Machine-learning estimates for materials that may not exist (not simulated directly):

formula; symmetry; theory; result
Pd(111)/Al2O3(0001) (corundum structure); -; ML-r2SCAN+rVV10 with HSE06 band edges; electron barrier height 5.8 eV
ZnMgSrN2; P3m1; ML-DFT-HSE06; predicted electronic band gap 2.1 eV
BiNb6Sb(1 1 0) surface; Fmmm; ML-DFT-r2SCAN; E_surf 1.5 J/m^2
Cu63W; Fm-3m; ML-r2SCAN, quasi-harmonic to first order; mean linear thermal expansion coefficient at 300 K from r2SCAN 14 ppm/K